Estimates, from a fitted model

Columns: ML-estimated Debye temperature [kelvin]; ML-estimated formation enthalpy [eV/atom]; ML-estimated thermal conductivity λ [W/(cm K)]
Hf0.74Zr0.26N0.97O0.01 = 450 -1.97 0.52
Ag3AsSSe3 = 160 -0.12 0.00266
Y2C2O7 = 510 -2.81 0.0281
ZnAg2GeSe4 = 200 -0.39 0.0059
rhombohedral Ca3Co4 (R-3) = 270 -0.02 0.110
Ba2Sr(BSe3)2 = 190 -1.42 0.0084
LuAl4As2Ru3 = 350 -0.73 0.074
hexagonal MnSb2S (P6_3/mmc) = 220 -0.40 0.051
Hf1.04Mn0.954Pd0.106P0.9 = 390 -0.98 0.061
DyNiAs = 310 -1.09 0.083
orthorhombic Mg3Y (Cmcm) = 360 -0.14 0.371
Ce3As4Ga3 = 270 -1.07 0.0188
Pr1.4Y0.6Ir2O7 = 400 -2.26 0.0299
SrCe2Ga20 = 280 -0.31 0.139
LiRhSe2 = 270 -0.81 0.0276
HfIrGe = 290 -0.92 0.065